Approximate values from a learned model for materials that may not exist.

When a (001) slab of HgLi2Se4Si [I-42m] is calculated with ML-r2SCAN+rVV10, the valence band maximum below the vacuum level is 5.16 eV. When CuEr2Se [Cmcm] is calculated with ML-r²SCAN, the Drude plasma frequency is 3.35 eV. We ran ML-r²SCAN on a-Al2O3 with a NiHf overlayer (remark: a learned potential made the glass; this method failed a lab check) and found that its effective gate work function φm,eff is 3.74 eV. We ran ML-r2SCAN+rVV10 with HSE06 band edges on tungsten mononitride (10-10) (P-6m2) on calcium sulfide (100) (Fm-3m) (remark: this method failed a lab check) and found that its electron injection barrier is 2.25 eV. We ran ML-r²SCAN on AlInO5Sn [P-1] and found that its electronic dielectric permittivity εel (r2SCAN meta-GGA) is 3.67. We ran ML-r²SCAN on a (116) slab of Ge2SiSn [I-42d] and found that its surface energy σ is 1.04 J/m^2. We ran ML-GGA-PBEsol on a (001) slab of InRbSc4Te4 [P2/m] and found that its work function φ is 1.34 eV. We ran ML-r2SCANh on AsScNb6O12 [P-31m] and found that its estimated E_gap is 1.01 eV. When Li_Ca in beta-calcium tetraborate (in the growth that favours it most) is calculated with ML-r2SCAN with HSE06 band edges (remark: further charges may be stable), the midgap formation energy is -0.91 eV. We ran ML-r²SCAN on a (10-1) slab of Ag3AuBa6 [P21/m] and found that its work function φ is 2.40 eV. When In2Ni9Zr [R-3m] is calculated with ML-r²SCAN, the incompressibility is 175 GPa. When Au3Na6Rh3Sb7Ta3 [Cmcm] is calculated with ML-r²SCAN, the r2SCAN-BTE orientationally averaged lattice thermal conductivity at room temperature in the isotopically pure limit is 1.11 W/m·K. When Ca2LuO6W [R3] is calculated with ML-r²SCAN, the CBM effective mass is 3.4 mₑ. When iron(III) molybdate (Fe2Mo3O12) [Pbcn] is calculated with ML-r2SCAN+U, with HSE06's ε∞, the static dielectric constant ε0 is 10.1. When CrGaSc [C2/c] is calculated with ML-r²SCAN, the E_form is -0.35 eV per atom. When a tantalum monoboride (010) (Cmcm)/zirconium molybdate (20-1) (C2/c) junction is calculated with ML-r2SCAN+rVV10 (remark: this method failed a lab check), the work of separation per unit area is 3.56 J/m^2. When Ga_Zn in CdTe2Zn [Cm] is calculated with ML-HSE (remark: further charges may be stable), the (+/0) charge transition level above the VBM is 1.73 eV. We ran ML-r2SCAN+rVV10 with HSE06 band edges on R-3m RbNdO2(10-14) on Pnma LaInO3(110) (remark: 4f levels left out) and found that its hole barrier from RbNdO2 into LaInO3 is 0.62 eV. When F18Mg3MnPd2Rb6 [P-1] is calculated with ML-r2SCAN+U+rVV10, the CBM effective mass is 9.6 mₑ. We ran ML-r²SCAN on a-NiFeB (atomic ratio Ni:Fe:B = 31:27:42) (remark: a learned potential made the glass) and found that its mass density is 7.18 g/cc. We ran ML-HSE on AcIF2 [P-3m1] and found that its estimated E_gap is 4.95 eV. When HNiO3Rb3 [Cm] is calculated with ML-r2SCAN+rVV10, the incompressibility is 30.7 GPa. When amorphous Ti66Fe19Na15 oxide is calculated with ML-r2SCAN+rVV10 (remark: a learned potential made the glass), the per-atom formation energy is -3.02 eV per atom. We ran ML-HSE on LaO2ScSe [R3m] and found that its estimated E_gap is 3.03 eV.